Estimates from a network trained on simulations for possibly hypothetical materials

Q: What does ML-r²SCAN+rVV10 with HSE06 band edges give for a film of monoclinic MoTe2(001) on cubic CaO(100), fit 2 (remark: this method failed a lab check)?
A: The n-SBH is 4.29 eV.

Task: estimate the ML-r²SCAN+rVV10 with HSE06 band edges result for I4/mmm NbPd3(001) on 4H SiC(0001)A (remark: this method failed a lab check).
Answer: n-SBH 1.70 eV

Q: What does ML-r²SCAN+rVV10 with HSE06 band edges give for P63/mmc Ti2AlC(0001) on P-3m1 CaCd2As2(0001), fit 2 (remark: this method failed a lab check)?
A: The n-SBH is 0.17 eV.

Task: estimate the ML-r²SCAN+rVV10 with HSE06 band edges result for a film of tetragonal Ti5Se4(110) on cubic SrO(100) (remark: this method failed a lab check).
Answer: n-SBH 1.17 eV

Task: estimate the ML-r²SCAN+rVV10 with HSE06 band edges result for a film of L12 ScRh3(100) on orthorhombic Ba2ZnBi2(010) (remark: this method failed a lab check).
Answer: n-SBH 0.11 eV

Task: estimate the ML-r²SCAN+rVV10 with HSE06 band edges result for a film of orthorhombic ZrPtGe(100) on monoclinic AlGa3N4(010) [wurtzite (11-20)] (remark: this method failed a lab check).
Answer: n-SBH 1.34 eV

Task: estimate the ML-r²SCAN+rVV10 with HSE06 band edges result for P63/mmc ZrNi3(0001) on P63/mmc BN(0001) (remark: this method failed a lab check).
Answer: n-SBH 2.31 eV

Task: estimate the ML-r²SCAN+rVV10 with HSE06 band edges result for a film of face-centered cubic Pt(111) on orthorhombic AlGaN2(100) [wurtzite (11-20)], fit 3 (remark: this method failed a lab check).
Answer: n-SBH 2.31 eV

Q: What does ML-r²SCAN+rVV10 with HSE06 band edges give for Ccce AuSn4(110) on Fm-3m CrN(100) (remark: this method failed a lab check)?
A: The n-SBH is 0.57 eV.

Task: estimate the ML-r²SCAN+rVV10 with HSE06 band edges result for a film of hexagonal MoC(10-10) on mullite-type Bi2Al4O9(010) (remark: this method failed a lab check).
Answer: n-SBH 1.88 eV

Task: estimate the ML-r²SCAN+rVV10 with HSE06 band edges result for P6/mmm ScB2(10-11) on Fm-3m MgO(100) (remark: this method failed a lab check).
Answer: n-SBH 2.67 eV

Q: What does ML-r²SCAN+rVV10 with HSE06 band edges give for a film of cubic Fe(111) on monoclinic HfS3(001) (remark: this method failed a lab check)?
A: The n-SBH is 0.21 eV.

Task: estimate the ML-r²SCAN+rVV10 with HSE06 band edges result for a film of CsCl-type HoRh(111) on cubic MgTe2(100) (remark: this method failed a lab check; 4f levels left out).
Answer: n-SBH 0.79 eV

Task: estimate the ML-r²SCAN+rVV10 with HSE06 band edges result for a film of rhombohedral Ti2O3(01-12) on tetragonal CaHI(001) (remark: this method failed a lab check).
Answer: n-SBH 0.24 eV

Task: estimate the ML-r²SCAN+rVV10 with HSE06 band edges result for a film of tetragonal Mo5Si3(110) on trigonal MgBe2N2(10-11) (remark: this method failed a lab check).
Answer: n-SBH 3.42 eV

Task: estimate the ML-r²SCAN+rVV10 with HSE06 band edges result for a film of tetragonal Ta2Se(001) on cubic ZnSe2(100) (remark: this method failed a lab check).
Answer: n-SBH 0.50 eV

Task: estimate the ML-r²SCAN+rVV10 with HSE06 band edges result for a film of MgCu2-type YPt2(110) on hexagonal AlN(11-20) (remark: this method failed a lab check).
Answer: n-SBH 2.87 eV

Q: What does ML-r²SCAN+rVV10 with HSE06 band edges give for a film of rhombohedral Ti2O3(01-12) on rhombohedral GeTe(11-20) (remark: this method failed a lab check)?
A: The n-SBH is 0.28 eV.

Q: What does ML-r²SCAN+rVV10 with HSE06 band edges give for a film of cubic AuZn(110) on tetragonal Bi2O2Se(112) (remark: this method failed a lab check)?
A: The n-SBH is -0.42 eV.

Task: estimate the ML-r²SCAN+rVV10 with HSE06 band edges result for a film of bcc Cr(111) on InSe(0001) [P-6m2] (remark: this method failed a lab check).
Answer: n-SBH 0.69 eV

Task: estimate the ML-r²SCAN+rVV10 with HSE06 band edges result for a film of orthorhombic IrSi(101) on trigonal SrZn2As2(10-11) (remark: this method failed a lab check).
Answer: n-SBH 0.71 eV

Task: estimate the ML-r²SCAN+rVV10 with HSE06 band edges result for a film of B1 NdSb(100) on cubic Cu3NbS4(110) (remark: this method failed a lab check; 4f levels left out).
Answer: n-SBH 0.95 eV

Task: estimate the ML-r²SCAN+rVV10 with HSE06 band edges result for a film of full-Heusler Co2FeAl(110) on tetragonal LuVO4(100) (remark: this method failed a lab check).
Answer: n-SBH 0.51 eV

Q: What does ML-r²SCAN+rVV10 with HSE06 band edges give for a film of rhombohedral PdCoO2(01-15) on α-B6O(0001) (remark: this method failed a lab check)?
A: The n-SBH is 0.63 eV.